Surrogate-model predictions

| Crystal | Space group | Case | Functional | Result |
|---|---|---|---|---|
| hafnium zirconium oxide HfZrO₄ | Pc | lanthanum–carbon defect pair (La_Hf–Cᵢ), alloy with ordered site occupancy | surrogate HSE06 | complex binding energy for (La_Hf–Cᵢ)⁰ from La_Hf⁻ + Cᵢ⁺ (isolated defects minus complex) 0.53 eV |
| wurtzite AlN | P6₃mc | boron–phosphorus defect pair (B_Al–P_Al) | surrogate HSE06 | complex binding energy for EF at the VBM (isolated defects minus complex) -0.23 eV |
| cubic GaAs | - | nitrogen–iron defect pair (N_As–Feᵢ) | estimated HSE06 | complex binding energy for EF at the CBM (isolated defects minus complex) 0.16 eV |
| C | Fd3̄m | bromine–germanium defect pair (Br_C–Ge_C) | ML-estimated HSE06 | complex binding energy for EF at the CBM (isolated defects minus complex) 0.16 eV |
| 4H-SiC | P63mc | Ga on Si's site next to vanadium (V, which isn't a vacancy) on Si's site | ML-HSE06 | complex binding energy for EF at the CBM (isolated defects minus complex) -0.48 eV |
| diamond-cubic Ge | - | bismuth–lithium defect pair (Bi_Ge–Liᵢ) | estimated HSE06 | complex binding energy for EF at midgap (isolated defects minus complex) -0.28 eV |
| zincblende GaSb | - | silicon–iron defect pair (Si_Sb–Feᵢ) | ML-estimated HSE06 | complex binding energy for neutral pair from neutral constituents (isolated defects minus complex) 0.67 eV |
| diamond cubic Si | Fd-3m | interstitial H next to interstitial vanadium (V, which isn't a vacancy) | estimated HSE06 | complex binding energy for EF at the CBM (isolated defects minus complex) 1.69 eV |
| m-HfO₂ | - | magnesium–molybdenum defect pair (Mg_Hf–Mo_Hf) | ML-estimated HSE06 | complex binding energy for (Mg_Hf–Mo_Hf)²⁺ from Mg_Hf⁰ + Mo_Hf²⁺ (isolated defects minus complex) 0.26 eV |
| beta-Si₃N₄ | P6₃/m | rhenium–vacancy defect pair (Re_Si–Va_N) | ML-HSE06 | complex binding energy for (Re_Si–Va_N)⁻ from Re_Si⁰ + Va_N⁻ (isolated defects minus complex) 2.93 eV |
| sapphire (Al₂O₃) | - | hafnium–iodine defect pair (Hf_Al–I_O) | ML-predicted HSE06 | complex binding energy for EF at midgap (isolated defects minus complex) -0.17 eV |
| 2H-WS₂ | P6₃/mmc | calcium–vacancy defect pair (Ca_W–Va_W) | ML-predicted HSE06 | complex binding energy for (Ca_W–Va_W)²⁻ from Ca_W⁻ + Va_W⁻ (isolated defects minus complex) 1.67 eV |
| β-Ga₂O₃ | - | calcium–tin defect pair (Ca_Ga–Sn_Ga) | estimated HSE06 | complex binding energy for (Ca_Ga–Sn_Ga)⁺ from Ca_Ga⁰ + Sn_Ga⁺ (isolated defects minus complex) 0.14 eV |
| zincblende ZnS | - | strontium-on-zinc substitution paired with a vanadium interstitial defect | ML-predicted HSE06 | complex binding energy for EF at midgap (isolated defects minus complex) 0.21 eV |
| rhombohedral LaAlO₃ | R3̄c | hafnium–lithium defect pair (Hf_Al–Li_Al) | estimated HSE06 | complex binding energy for (Hf_Al–Li_Al)⁺ from Hf_Al⁺ + Li_Al⁰ (isolated defects minus complex) 0.28 eV |
| monoclinic ZrO₂ | - | sulfur–vacancy defect pair (S_O–Va_Zr) | ML-estimated HSE06 | complex binding energy for EF at midgap (isolated defects minus complex) 2.87 eV |
| wurtzite GaN | - | hafnium–magnesium defect pair (Hf_Ga–Mg_Ga) | surrogate HSE06 | complex binding energy for EF at the CBM (isolated defects minus complex) 0.54 eV |
| rutile SnO₂ | P4₂/mnm | gallium–sodium defect pair (Ga_Sn–Na_Sn) | ML-estimated HSE06 | complex binding energy for (Ga_Sn–Na_Sn)⁺ from Ga_Sn⁰ + Na_Sn⁺ (isolated defects minus complex) 1.27 eV |
| B3 AlAs | - | vacancy–nickel defect pair (Va_As–Niᵢ) | surrogate HSE06 | complex binding energy for (Va_As–Niᵢ)⁰ from Va_As⁰ + Niᵢ⁰ (isolated defects minus complex) 1.19 eV |
| tetragonal SrTiO3 | I4/mcm | Ca on Ti's site next to Si on Sr's site | ML-estimated HSE06 | complex binding energy for (Ca_Ti–Si_Sr)⁺ from Ca_Ti⁻ + Si_Sr²⁺ (isolated defects minus complex) 0.68 eV |
| ZrSiO4 | I41/amd | Ti on Si's site next to interstitial Na | estimated HSE06 | complex binding energy for (Ti_Si–Naᵢ)⁺ from Ti_Si⁰ + Naᵢ⁺ (isolated defects minus complex) 0.19 eV |
| ceria (CeO2) | Fm-3m | Ga on O's site next to Hf on Ce's site | ML-estimated HSE06 | complex binding energy for (Ga_O–Hf_Ce)⁵⁺ from Ga_O⁵⁺ + Hf_Ce⁰ (isolated defects minus complex) 0.87 eV |
| cubic In₂O₃ | - | lithium–manganese defect pair (Li_In–Mn_In) | ML-predicted HSE06 | complex binding energy for EF at the CBM (isolated defects minus complex) 0.15 eV |
| indium gallium zinc oxide InGaZnO₄ | P2/m | aluminum–beryllium defect pair (Al_Zn–Be_In), alloy with ordered site occupancy | estimated HSE06 | complex binding energy for (Al_Zn–Be_In)⁺ from Al_Zn⁺ + Be_In⁰ (isolated defects minus complex) 0.09 eV |